Surrogate-model predictions

- CuAu-I ordered GaInAs₂, Hᵢ–F_As pair, an ordered alloy: ML-estimated HSE06 (remark: shallow levels aren't counted) trap level Et − Ev (3+/+) 0.01 eV